Learned estimates of DFT results (not calculations):

According to ML-r²SCAN, tetragonal Ca2RhPtGa (P4/nmm, #129) has a longitudinal sound speed of 3.98 km/s.
According to ML-r²SCAN, Mg15Cu2Hg3O20 (P-1) has a longitudinal sound speed of 6.60 km/s.
According to ML-r2SCAN+U, orthorhombic BaCu2Si2O7 (Pnma, #62) has a longitudinal sound speed of 5.59 km/s.
At the ML-r²SCAN level, orthorhombic WGaGe2 (Cmcm, #63) shows a longitudinal sound speed of 5.19 km/s.
At the ML-r²SCAN level, cubic Th6Cd23 (Fm-3m, #225) shows a longitudinal sound speed of 3.43 km/s.
According to ML-r²SCAN, rhombohedral AgPO3 (R-3, #148) has a longitudinal sound speed of 4.94 km/s.
At the ML-r²SCAN level, Ba3HfSe5 (C2/c) shows a longitudinal sound speed of 3.51 km/s.
According to ML-r²SCAN, tetragonal Ba3GeO5 (I4/mcm, #140) has a longitudinal sound speed of 4.61 km/s.